Estimated by a model fitted to DFT

When cubic TiC(100) grown on rhombohedral GeSb2Te4(0001) is calculated with estimated r2SCAN+rVV10 (remark: this method failed a lab check: work of separation), the work of interfacial separation is 0.45 J/m2.
When Pnma Ni2Si(100) on I-4 Ti3Ge(110) is calculated with estimated r2SCAN+rVV10, the work of interfacial separation is 4.03 J/m2.
We ran estimated r2SCAN+rVV10 on Pm-3m MgAu(110) on Fm-3m DyH2(111) and found that its work of interfacial separation is 1.45 J/m2.
When rock-salt NbN(100) grown on tetragonal WSi2(001) is calculated with estimated r2SCAN+rVV10, the work of interfacial separation is 3.64 J/m2.